Approximate values from a learned model for known or invented materials (not first-principles results)

We ran ML-r²SCAN on Ca8Sb2As2SO (P1) and found that its static permittivity is 18.7. When the (11-2) facet of Sr2IrNbO6 (P2_1/c) is calculated with ML-r²SCAN, the surface energy is 1.55 J/m2. We ran ML-r²SCAN on O solute in Al at 750 K and found that its free energy of segregation to grain boundaries is -0.30 eV. We ran ML-r2SCAN+rVV10 on CsTlCuVTe4 (Cc) (remark: without LO-TO splitting) and found that its top optical phonon is 300 cm-1. When Ra7BaPd2Cu2 (P-3m1) is calculated with ML-r2SCAN+rVV10, the estimated band gap is 0.00 eV. We ran ML-r²SCAN on Y6AlPd2 (Immm) and found that its estimated band gap is 0.00 eV. When Bi3Al5O12 (Ia-3d) is calculated with ML-PBE0, the energy of formation is -2.37 eV/atom. When the (12-38) facet of CdGa2SnO6 (R3) (from the bulk band edges) is calculated with ML-HSE, the ionization energy is 8.37 eV. We ran ML-r²SCAN on LaCuZrN2 (P4/nmm) and found that its shear modulus is 75 GPa. When monolayer phosphorene on a CuZn (110) electrode is calculated with ML-r2SCAN+rVV10 with HSE06 band edges (remark: this method failed a lab check), the electron barrier is 0.46 eV. We ran ML-r²SCAN on SrPdIn5 (P4/mmm) and found that its energy of formation is -0.43 eV/atom. When NaZnIn4Co2 (Pm) is calculated with ML-r²SCAN, the shear modulus is 27.1 GPa. We ran ML-r2SCAN with hybrid band edges on amorphous HfSnO4 on monolayer MoS2 (remark: a learned potential made the glass; this method failed a lab check) and found that its electron barrier is 0.21 eV. When Ni6ZnTlN2 (C2/m) is calculated with ML-r2SCAN+rVV10, the shear modulus is 57 GPa. When Se0.42Ag0.32Sb0.14La0.12 glass is calculated with ML-r2SCAN+rVV10 (remark: a learned potential made the glass), the density is 6.69 g/cm³. When Au (100) on CaF2 (110), coincidence cell 4 is calculated with ML-r2SCAN+rVV10 with HSE06 band edges (remark: this method failed a lab check), the electron barrier is 4.83 eV.